| Compound | Space group | Theory | Interband ε2 (0.75 eV) |
|---|---|---|---|
| tetragonal Ca4Ga15Al | P4/mmm | ML-DFT (r2SCAN) | 98 |